an ML model of the study of adsorption in HSE06+D4 (starting from r2SCAN's structures) predicts that a (130)-oriented surface of Mo3CoP3 in Cmcm, no. 63 has a ΔE_H* (HSE06+D4) of -0.97 eV.
ML-r2SCAN+rVV10 predicts that CuAsTeSe in C2/m has a compression modulus of 33.7 GPa.
ML-r2SCAN predicts that LaPr2MnGaO7 in P41, no. 76 (remark: 4f levels left out) has a predicted bandgap of 1.95 eV.
ML-r2SCAN predicts that Na9Li3P4Se16 in Pmn21 has an εs of 8.6.
ML-r2SCAN+rVV10 gives Zn5Te4S in Imm2, no. 44 an effective mass of a hole (m*h) of 0.47 mₑ.
ML-r2SCAN+rVV10 gives In2NBr3 in P-1, no. 2 (at 300 kelvin) a lattice thermal conductivity κl in the absence of isotopic disorder of 1.04 W/(m·K).
ML-HSE06 predicts that the point defect Nb_Ti in β-Ba2TiO4 (remark: further charges may be stable) has an E(1+/0) - E_VBM of 4.63 eV.
ML-r2SCAN with HSE06's shift predicts that non-crystalline La18.2Zr17.7Al6.3O28.9N28.9 (remark: a learned potential made the glass; this method failed a lab check) has a predicted Tauc band gap of 3.10 eV.
ML-r2SCAN+U gives Na4Cu3V3O12Cl in P-43n, no. 218 a predicted bandgap of 2.13 eV.
ML-r2SCAN+rVV10 gives C11H8ClN3O in P-1, no. 2 an effective mass of a hole (m*h) of 7.5 mₑ.
ML-r2SCAN+rVV10 gives a (110)-oriented surface of AuSn5Se4 in I4/mmm, no. 139 a surface energy γ of 0.37 J m⁻².
ML-r2SCAN gives the (11-21) surface of MnFeAs in P-62m a surface energy γ of 0.95 J m⁻².
ML-r2SCAN+rVV10 gives Pm-3m FeRh(110) on P63/m Nb3Te4(10-10) (remark: this method failed a lab check) a work of separation W_sep of 2.01 J m⁻².
ML-r2SCAN+rVV10 gives Pu7Sn9IrSe14O13 in P-1, no. 2 a compression modulus of 45.7 GPa.
ML-r2SCAN+rVV10 gives Ba2Zn5Ge3 in Ibam, no. 72 a shear modulus μ of 38.3 GPa.
ML-r2SCAN+rVV10 on a learned potential's paths predicts that K migration by the interstitial mechanism in KCaLaInRhCl12 in P-31c (charge: 1, path: the easiest) has a diffusion energy barrier of 0.66 eV.
ML-r2SCAN gives a-HfO2 with a crystalline Ru3Ir overlayer, with 4.5 O/nm² at the interface (remark: a learned potential made the glass; this method failed a lab check) an effective work function of the metal on the dielectric of 5.26 eV.
ML-r2SCAN predicts that non-crystalline W22.7Ca4.6O72.7 (remark: a learned potential made the glass) has a total dielectric constant (electronic + ionic) of 10.2.
ML-r2SCAN predicts that Sm(CN2)Cl in P21/m, no. 11 (remark: without LO-TO splitting) has a highest-frequency Γ mode without LO–TO splitting of 2111 cm-1.
ML-r2SCAN gives Ac2ThO5 in Pnma, no. 62 a shear modulus μ of 50 GPa.
ML-r2SCAN+rVV10 gives amorphous Sn58Ga17In17Zr8 oxide (remark: a learned potential made the glass) a density ρ of 6.37 g/cm³.
ML-r2SCAN predicts that Zr6Cu3Ge3B3Pt31 in P4/mmm, no. 123 has a compression modulus of 230 GPa.
ML-r2SCAN+rVV10 with HSE06 band edges predicts that a Fm-3m RbH(100)/Fd-3m Ge(100) heterostructure has a valence-band edge of RbH above that of Ge of -2.37 eV.
ML-LDA gives a neutral Ni vacancy in NiRuAs4 in P2/m (Ni-rich) a ΔEf of 2.29 eV.
ML-r2SCAN+rVV10 with HSE06 band edges predicts that a P-3m1 La2O3(0001)/Pnna BiNbO4(010) heterostructure has a valence-band edge of La2O3 above that of BiNbO4 of 0.08 eV.
ML-r2SCAN gives a (010)-oriented surface of Cu4BeGe2S7 in Cc, no. 9 a surface energy γ of 0.51 J m⁻².
ML-r2SCAN gives a (012)-oriented surface of Rb2As3 in Fmmm, no. 69 (from the bulk band edges) an ionisation energy of 2.91 eV.
ML-r2SCAN gives LiSi14H9C13 in Cc, no. 9 a compression modulus of 60 GPa.
ML-r2SCAN+rVV10 with HSE06 band edges gives a Fm-3m SrF2(110)/Fd-3m La2Hf2O7(110) heterostructure a valence-band edge of SrF2 above that of La2Hf2O7 of -2.53 eV.
ML-r2SCAN+rVV10 gives non-crystalline boron-carbon (56 at.% B and 44 at.% C, density 1.654 g/cm³) (remark: a learned potential made the glass) a formation energy of 0.43 eV per atom.
ML-r2SCAN+rVV10 predicts that CsMgTiTl4Cl9 in P2/c has a CBM effective mass of 9.3 mₑ.
ML-r2SCAN predicts that Ba3Zn9Al2 in Immm, no. 71 has a bare plasma frequency ωpl of 3.54 eV.